| crystal | symmetry | method | result |
|---|---|---|---|
| AuCoAg5 | P4/mmm | ML-DFT-r2SCAN | shear modulus 31.5 GPa |
| NaZnO<sub>2</sub> | C2/m | ML-r2SCAN+U | mean electron effective mass 0.65 electron masses |